Surrogate-model predictions

crystal, system, method, binding energy (positive if they attract) (between neutral defects) [eV]
monoclinic HfO2, Al_Hf-B_Hf pair, ML-predicted HSE06, 1.5